Machine-learning estimates for real and hypothetical materials

## (La2O3)0.295(B2O3)0.23(ZrO2)0.361(Sc2O3)0.115 glass
ML-r²SCAN with HSE06's shift results
remark: a learned potential made the glass; this method failed a lab check
estimated optical band gap Eg from the Tauc plot: 5.50 eV

## Cu3GaS4 (space group P-43m, No. 215)
ML-DFT-PBEsol results
compression modulus: 88 GPa

## (Ta2O5)0.391(ZnO)0.496(P2O5)0.113 glass
ML-r²SCAN+rVV10 results
remark: a learned potential made the glass
mass density: 6.38 g/cm³

## Sb2S3(100) (Pnma) on a CuGaS2(110) (I-42d) substrate, lattice match 2
ML-r²SCAN+rVV10 with HSE06 band edges results
valence-band edge of Sb2S3 above that of CuGaS2: -0.69 eV

## Co2Zr3O8 (space group C2/m)
ML-DFT-HSE06 results
estimated bandgap energy: 3.91 eV

## SiO2 with a crystalline NbTaC2 metal gate
ML-DFT-r2SCAN results
remark: a learned potential made the glass; this method failed a lab check
WF_eff: 4.00 eV

## amorphous SiO2/HfO2 with a mixed-oxide dipole layer (75% Sc, 25% Ta)
ML-DFT-r2SCAN results
remark: a learned potential made the glass; this method failed a lab check; the HfO2 is largely crystalline
ΔVt: -0.100 V

## Ga(010) deposited on V2C(110) (ζ-Fe2N structure)
ML-r²SCAN+rVV10 results
remark: this method failed a lab check
work of separation (WoS): 3.25 J m-2